Estimated by a model fitted to DFT

Zr5Si3(10-10) on top of TaN(10-11) [P-62m] | ML-estimated r2SCAN+rVV10 | work of separation W_sep 3.7 J/m^2
Nb-terminated Nb2AlC(0001) covered by La(111) | ML-estimated r2SCAN+rVV10 (remark: this method has passed no lab check, and failed one on pairs that react) | work of separation W_sep 3.1 J/m^2
PbTe(100) on top of FeSi(100) | ML-estimated r2SCAN+rVV10 | work of separation W_sep 1.7 J/m^2
Pm-3m PdCu3(100) on Pm-3m AuZn(111) | ML-estimated r2SCAN+rVV10 | work of separation W_sep 2.9 J/m^2
P63/mmc Tm(0001) on Fm-3m ThN(100) | ML-estimated r2SCAN+rVV10 | work of separation W_sep 2.3 J/m^2
Fm-3m PtIn2(110) on P6/mmm TiB2(0001) | ML-estimated r2SCAN+rVV10 | work of separation W_sep 3.6 J/m^2
YNi2(100) on top of LaSn3(100) | ML-estimated r2SCAN+rVV10 | work of separation W_sep 2.8 J/m^2
Nb2Se(100) on top of PbS(110) | ML-estimated r2SCAN+rVV10 (remark: this method failed a lab check: work of separation) | work of separation W_sep 1.1 J/m^2
Co2FeSi(111) on top of AlB2(0001) | ML-estimated r2SCAN+rVV10 | work of separation W_sep 4.1 J/m^2
Cr2AlC(0001) on top of Li(111) | ML-estimated r2SCAN+rVV10 | work of separation W_sep 2.4 J/m^2
Sc3InN(111) on top of AlInN2(010) [wurtzite (10-10)] | ML-estimated r2SCAN+rVV10 (remark: this method failed a lab check: work of separation) | work of separation W_sep 3.3 J/m^2
CdO(100) on top of CaMg2Bi2(0001) | ML-estimated r2SCAN+rVV10 | work of separation W_sep 1.3 J/m^2
TaMoN(001) on top of DyNiSb(100) | ML-estimated r2SCAN+rVV10 (remark: this method failed a lab check: work of separation) | work of separation W_sep 2 J/m^2
Fm-3m NbC(100) on P63/mmc Tb(0001) | ML-estimated r2SCAN+rVV10 | work of separation W_sep 2.9 J/m^2
monoclinic MoO2(10-1) on top of K2SiF6(111) | ML-estimated r2SCAN+rVV10 (remark: this method failed a lab check: work of separation) | work of separation W_sep 0.3 J/m^2
Bi4Ge3O12(110) on top of RbI(110) | ML-estimated r2SCAN+rVV10 | work of separation W_sep 0.6 J/m^2
BaSnO3(100) on top of PtGeSe(100) | ML-estimated r2SCAN+rVV10 | work of separation W_sep 1.8 J/m^2
P-3m1 Ce2N2Se(01-11) on C2/m As2Te3(001) | ML-estimated r2SCAN+rVV10 | work of separation W_sep 0.7 J/m^2
B-terminated ReB2(0001) covered by Pd(111) | ML-estimated r2SCAN+rVV10 (remark: this method has passed no lab check, and failed one on pairs that react) | work of separation W_sep 3.5 J/m^2
RhTe(10-10) on top of Ni3Si(110) | ML-estimated r2SCAN+rVV10 | work of separation W_sep 2.4 J/m^2
P21212 Pd7Se4(100) on Pm-3m Cu3Au(100) | ML-estimated r2SCAN+rVV10 | work of separation W_sep 2.9 J/m^2
cubic C(110) on top of CaWO4(001) | ML-estimated r2SCAN+rVV10 | work of separation W_sep 1.4 J/m^2
RhSi(001) covered by Sc(0001) | ML-estimated r2SCAN+rVV10 (remark: this method has passed no lab check, and failed one on pairs that react) | work of separation W_sep 3.8 J/m^2
Cu3Au(110) on top of LaRu2(110) | ML-estimated r2SCAN+rVV10 | work of separation W_sep 3.5 J/m^2
Ru(0001) on top of YPt3(110) | ML-estimated r2SCAN+rVV10 | work of separation W_sep 4.3 J/m^2
Ni3C(01-12) on top of Na2PtO2(001) | ML-estimated r2SCAN+rVV10 (remark: this method failed a lab check: work of separation) | work of separation W_sep 1.8 J/m^2
NbC(100) on top of OsAl2(001) | ML-estimated r2SCAN+rVV10 (remark: this method failed a lab check: work of separation) | work of separation W_sep 3.8 J/m^2
In(001) on top of V2AlC(0001) | ML-estimated r2SCAN+rVV10 | work of separation W_sep 3 J/m^2
Pm-3m ZrRu(110) on Pm-3m SrTl(110) | ML-estimated r2SCAN+rVV10 | work of separation W_sep 2.2 J/m^2
Ta5Si3(110) on top of CrB(021) | ML-estimated r2SCAN+rVV10 | work of separation W_sep 5.5 J/m^2
P63/mcm Ti5Si3(10-11) on P63/mmc Ti(10-10) | ML-estimated r2SCAN+rVV10 | work of separation W_sep 4 J/m^2
FePt(001) on top of TbHg(110) | ML-estimated r2SCAN+rVV10 | work of separation W_sep 3.4 J/m^2